These calculated values have been blurred a little, so none is exact

monoclinic HfO2 (space group P21/c), S on O's site next to Sr on Hf's site; approximate HSE; pairing energy (positive = bound) for (S(O)-Sr(Hf))′′ formed from S(O)^× + Sr(Hf)′′ 0.63 eV